Estimates for ideal, clean interfaces

Calculations on P63/mmc Ti2GaC(10-10) on P4/mbm Nb3B2(100) with ML-predicted r2SCAN+rVV10 yield a separation work of 2.9 J m⁻².
With ML-predicted r2SCAN+rVV10, we obtain for Pm-3m LuMg(111) on Fm-3m Ni(110) a separation work of 4 J m⁻².
Calculations on P6422 TaSi2(0001) on I4/mmm Ba2ZnN2(101) with ML-predicted r2SCAN+rVV10 (remark: this method failed a lab check: work of separation) yield a separation work of 1.1 J m⁻².
With ML-predicted r2SCAN+rVV10, we obtain for YSi2(11-20) [P6/mmm]/Th2N2Te(101) [I4/mmm] (remark: this method failed a lab check: work of separation) a separation work of 1.1 J m⁻².
With ML-predicted r2SCAN+rVV10, we obtain for ZrS(001) [P4/nmm]/BaSnF6(01-12) [R-3] (remark: this method failed a lab check: work of separation) a separation work of 0.8 J m⁻².
With ML-predicted r2SCAN+rVV10, we obtain for NiSi(111) [Pnma]/Au(100) [Fm-3m] a separation work of 2.7 J m⁻².
Calculations on Sb2Se3(100) [Pnma]/CuInSe2(110) [I-42d] with ML-predicted r2SCAN+rVV10 yield a separation work of 0.3 J m⁻².
With ML-predicted r2SCAN+rVV10, we obtain for Ni(110) [Fm-3m]/BiVO4(11-1) [C2/c] (remark: this method failed a lab check: work of separation) a separation work of 1.4 J m⁻².
Calculations on P-6m2 ZrTe(11-20) on P63/mcm Zr5Al3C(10-11) with ML-predicted r2SCAN+rVV10 yield a separation work of 2.3 J m⁻².
With ML-predicted r2SCAN+rVV10, we obtain for CdTe(111)A [F-43m]/SrSi6N8(010) [Imm2] a separation work of 0.9 J m⁻².
With ML-predicted r2SCAN+rVV10, we obtain for I4/mmm HfH2(112) on Pm-3m Ca3SnO(110) (remark: this method failed a lab check: work of separation) a separation work of 1.5 J m⁻².
Calculations on P63/mmc CuScO2(11-20) on I-42m Cu2CdSnS4(001) with ML-predicted r2SCAN+rVV10 yield a separation work of 0.8 J m⁻².
Calculations on Cu(110) [Fm-3m]/PtGe2(110) [Pnnm] with ML-predicted r2SCAN+rVV10 yield a separation work of 2.5 J m⁻².
Calculations on Pm-3m KMgF3(110) on P63/mmc AgCoO2(10-10) with ML-predicted r2SCAN+rVV10 yield a separation work of 0.6 J m⁻².
Calculations on FePt(001) [P4/mmm]/LiC(101) [Immm] with ML-predicted r2SCAN+rVV10 (remark: this method failed a lab check: work of separation) yield a separation work of 2.6 J m⁻².
Calculations on Sc3InN(100) [Pm-3m]/Cu(100) [Fm-3m] with ML-predicted r2SCAN+rVV10 yield a separation work of 2.7 J m⁻².